# ML estimates (not first-principles results)

KInBrCl [P4mm] | ML-r2SCAN+rVV10 | electron band mass 0.4 m_e
Sr2Mn2ZnO2Se2 [I4/mmm] | ML-r²SCAN | electron band mass 0.6 m_e
Na2SiSO6 [R3] | ML-r²SCAN | electron band mass 0.6 m_e
TlMoBr6 [P-1] | ML-r2SCAN+U+rVV10 | electron band mass 1.3 m_e
antimonic oxide (Sb2O5) [C2/c] | ML-r²SCAN | electron band mass 0.25 m_e
Sr6AsP2I3 [I-4m2] | ML-r2SCAN+rVV10 | electron band mass 0.5 m_e
Mg12TcAs5N18 [Cm] | ML-r²SCAN | electron band mass 4 m_e
Tl3BiPu2S6 [C2/m] | ML-r2SCAN+rVV10 | electron band mass 9 m_e
Rb3Pb2PaSe6 [C2/m] | ML-r²SCAN | electron band mass 24 m_e
Cu2ZnSiTe3S [Cm] | ML-r²SCAN | electron band mass 0.3 m_e
Cs2KIrSe6 [Fm-3m] | ML-r²SCAN | electron band mass 0.6 m_e
Ca4As2Se [C2/m] | ML-r2SCAN+rVV10 | electron band mass 0.5 m_e